These calculated values have been blurred a little, so none is exact

We ran approximate HSE06 on the Al-on-Si substitution with one Fe atom in an interstitial position as its nearest neighbour in c-Si (remark: at or just beyond a band edge in HSE06) and found that its transition level above valence band (0/-1) is 0.68 eV.

We ran approximate HSE06 on the Cd_Ga-Mg_Ga pair in zinc-blende GaP and found that its thermodynamic charge transition level (-1/-2) from the valence band is 0.76 eV.

We ran approximate HSE06 on B on Al's site next to Zr on Al's site in wurtzite AlN (space group P63mc) and found that its +1/0 level relative to the VBM is 4.61 eV.

When the C-on-O substitution and Nb at a site normally held by Zr side by side in monoclinic ZrO2 (space group P21/c) is calculated with approximate HSE06, the (-1/-2) level measured from the valence band maximum is 5.16 eV.